Surrogate-model predictions

{"compound": "film of tetragonal Ta₂Ni(101) on orthorhombic PtGe₂(010)", "method": "ML-predicted r2SCAN+rVV10", "work of separation [J/m^2]": 4.01}
{"compound": "Al(001)–Al-terminated Ta₂AlC(0001) interface", "method": "ML-predicted r2SCAN+rVV10", "remark": "this method has passed no lab check, and failed one on pairs that react", "work of separation [J/m^2]": 2.51}
{"compound": "film of pyrite-type PdSb₂(100) on tetragonal V₅Si₃(100)", "method": "ML-predicted r2SCAN+rVV10", "work of separation [J/m^2]": 2.84}
{"compound": "film of hexagonal LaZn₅(0001) on tetragonal TiAl₃(101)", "method": "ML-predicted r2SCAN+rVV10", "work of separation [J/m^2]": 3}
{"compound": "P63/mmc Pt2Si3(0001) on P4/mmm TiAl(001)", "method": "ML-predicted r2SCAN+rVV10", "work of separation [J/m^2]": 4.46}
{"compound": "film of fcc Cu(100) on orthorhombic CrB(111)", "method": "ML-predicted r2SCAN+rVV10", "work of separation [J/m^2]": 3.71}
{"compound": "film of fcc Rh(100) on cubic BaNbO₃(100)", "method": "ML-predicted r2SCAN+rVV10", "work of separation [J/m^2]": 2.91}
{"compound": "film of orthorhombic NiGe(001) on fluorite-type NiSi₂(111)", "method": "ML-predicted r2SCAN+rVV10", "work of separation [J/m^2]": 2.3}
{"compound": "film of orthorhombic TiSi(110) on 4H SiC(10-10)", "method": "ML-predicted r2SCAN+rVV10", "remark": "this method failed a lab check: work of separation", "work of separation [J/m^2]": 2.68}
{"compound": "Pm-3m ZrRu(111) on P6322 Ni3N(0001)", "method": "ML-predicted r2SCAN+rVV10", "work of separation [J/m^2]": 4.46}
{"compound": "I4/mmm SrGa4(112) on I-42m Cu2CdSnTe4(001)", "method": "ML-predicted r2SCAN+rVV10", "remark": "this method failed a lab check: work of separation", "work of separation [J/m^2]": 0.94}
{"compound": "Fd-3m LiGa(110) on I-42d AgInSe2(101)", "method": "ML-predicted r2SCAN+rVV10", "remark": "this method failed a lab check: work of separation", "work of separation [J/m^2]": 1.21}
{"compound": "film of antiperovskite Ti₃AlN(110) on NaCl-type ThGe(100)", "method": "ML-predicted r2SCAN+rVV10", "work of separation [J/m^2]": 3}
{"compound": "film of tetragonal V₃B₂(201) on tetragonal ZnSnAs₂(110)", "method": "ML-predicted r2SCAN+rVV10", "remark": "this method failed a lab check: work of separation", "work of separation [J/m^2]": 2.46}
{"compound": "film of hexagonal Cd(0001) on marcasite-type NiSb₂(101)", "method": "ML-predicted r2SCAN+rVV10", "work of separation [J/m^2]": 1.01}
{"compound": "I4/mmm La2BiO2(101) on Pmn21 Cu2MgSiS4(010)", "method": "ML-predicted r2SCAN+rVV10", "remark": "this method failed a lab check: work of separation", "work of separation [J/m^2]": 0.71}
{"compound": "Hf(0001) on HfGeO4(112) (scheelite structure)", "method": "ML-predicted r2SCAN+rVV10", "remark": "this method failed a lab check: a work of adhesion's change between two substrates", "work of separation [J/m^2]": 3.42}
{"compound": "Pm-3m YZn(111) on Fm-3m BaF2(110)", "method": "ML-predicted r2SCAN+rVV10", "remark": "this method failed a lab check: work of separation", "work of separation [J/m^2]": 1.18}
{"compound": "film of TaN(10-10) [P-62m] on tetragonal Pd₄S(100)", "method": "ML-predicted r2SCAN+rVV10", "work of separation [J/m^2]": 4.21}
{"compound": "film of body-centered tetragonal In(101) on C15 YNi₂(110)", "method": "ML-predicted r2SCAN+rVV10", "work of separation [J/m^2]": 2.65}
{"compound": "film of D0a TaNi₃(100) on fcc Ag(110)", "method": "ML-predicted r2SCAN+rVV10", "work of separation [J/m^2]": 2.81}
{"compound": "film of hexagonal BaAg₅(11-21) on α-BiTaO₄(010)", "method": "ML-predicted r2SCAN+rVV10", "remark": "this method failed a lab check: work of separation", "work of separation [J/m^2]": 1.18}
{"compound": "film of C15 YRh₂(100) on orthorhombic AlGaN₂(010) [wurtzite (10-10)]", "method": "ML-predicted r2SCAN+rVV10", "remark": "this method failed a lab check: work of separation", "work of separation [J/m^2]": 2.79}
{"compound": "film of tetragonal TaO₂(100) on layered LiNbO₂(0001)", "method": "ML-predicted r2SCAN+rVV10", "remark": "this method failed a lab check: work of separation", "work of separation [J/m^2]": 1.15}
{"compound": "film of CrB-type TaB(010) on tetragonal ZrO₂(001)", "method": "ML-predicted r2SCAN+rVV10", "remark": "this method failed a lab check: work of separation", "work of separation [J/m^2]": 2.99}
{"compound": "film of rhombohedral B₆As(10-11) on rock-salt MgO(100)", "method": "ML-predicted r2SCAN+rVV10", "work of separation [J/m^2]": 0.42}
{"compound": "film of rhombohedral KYS₂(0001) on cubic Ge(111)", "method": "ML-predicted r2SCAN+rVV10", "work of separation [J/m^2]": 0.32}
{"compound": "I4/mmm NbPd3(101) on Pm-3m MgPd(111)", "method": "ML-predicted r2SCAN+rVV10", "work of separation [J/m^2]": 3.67}
{"compound": "Pnma PtSi(100) on P42/mmc PtS(100)", "method": "ML-predicted r2SCAN+rVV10", "remark": "this method failed a lab check: work of separation", "work of separation [J/m^2]": 2.41}
{"compound": "R-3c IrF3(10-11) on Fm-3m RbBr(100)", "method": "ML-predicted r2SCAN+rVV10", "work of separation [J/m^2]": 0.6}
{"compound": "R-3m CuInO2(01-12) on P63mc GaN(10-10)", "method": "ML-predicted r2SCAN+rVV10", "work of separation [J/m^2]": 1.45}
{"compound": "film of cubic ScPt(110) on rhombohedral RbNdO₂(0001)", "method": "ML-predicted r2SCAN+rVV10", "remark": "this method failed a lab check: work of separation", "work of separation [J/m^2]": 0.42}